These calculated values have been blurred a little, so none is exact

Calculations on the O vacancy paired with the Na_Zn substitutional defect at nearest-neighbour distance in wurtzite ZnO (P63mc) with approximate HSE06 (remark: a level of Na_Zn may be missing) yield a charge-neutral pair binding energy of 1.81 eV.

Calculations on interstitially diffusing Ca carrying total charge +2 in LiTaO3 (R3c) (rhombohedral) with approximate r2SCAN (remark: In r2SCAN the search met a form with two or more host atoms on other elements' sites, 3.2 eV under the path's top) yield a hopping barrier for long-range diffusion (in all three dimensions) of 4.2 eV.

Calculations on a nearest-neighbor pair of a S vacancy and P on the S site in bulk 2H-MoS2 with approximate HSE06 (remark: P_S–v_S(-2) has its parts in two layers) yield a charge-conserving binding energy for P_S(-1) + v_S(-1) → P_S–v_S(-2) of 0.01 eV.

Calculations on Y migration by the vacancy mechanism in GaP (F-43m) (zinc-blende, on Ga's site, paired with a vacancy of Ga, charge -3) with approximate r2SCAN yield a long-range migration barrier (in all three dimensions) of 2.46 eV.

Calculations on P at a site normally held by C next to a single O interstitial in 4H-SiC with approximate HSE06 (remark: P_C–O_i(+1) is lower with its parts further apart) yield an energy gain upon P_C(+1) + O_i(0) → P_C–O_i(+1) of -0.26 eV.

Calculations on migration of interstitial N in SrTiO3 (I4/mcm) (tetragonal, charge +3) with approximate HSE06 yield a migration barrier (within the (0 0 1) plane) of 0.52 eV.

With approximate HSE06, we obtain for the V_As-H_i complex in B3 AlAs a charge-conserving binding energy for v_As(-1) + H_i(-1) → v_As–H_i(-2) of 0.82 eV.

Calculations on a complex of aluminum at a gallium site and the oxygen vacancy in InGaZnO4 (P2/m) (an ordered alloy) with approximate HSE06 yield a transition level above valence band (+2/0) of 3.08 eV.

With approximate HSE06, we obtain for the nearest-neighbour pair of O at an interstitial site and one F atom in place of a host O atom in α-Al2O3 (remark: the host may rearrange around F_O–O_i(+2); the host may rearrange around F_O–O_i(+1)) a position of the +2/+1 level above the VBM of 1.08 eV.

With approximate HSE06, we obtain for substitutional Ta on the Hf sublattice next to interstitial O in HfZrO4 (Pc) (an ordered alloy) (remark: the host may rearrange around Ta_Hf–O_i(-4); some electrons of Ta_Hf–O_i(-4) may be the host's own; the host may rearrange around Ta_Hf–O_i(-7); Ta_Hf–O_i(-7) may not be converged; some electrons of Ta_Hf–O_i(-7) may be the host's own) a transition level above valence band (-4/-7) of 5.5 eV.

With approximate HSE06, we obtain for C occupying one O site adjacent to a single F atom replacing O in HfO2 (Pca21) a location of ε(+1/-1) above the valence band edge of 2.3 eV.

Calculations on a single C atom replacing O adjacent to the Nb_Zr substitutional defect in baddeleyite (ZrO2) with approximate HSE06 (remark: C_O–Nb_Zr(+7) may not be converged; the host may rearrange around C_O–Nb_Zr(+5); C_O–Nb_Zr(+5) may not be converged) yield a transition level above valence band (+7/+5) of 2.12 eV.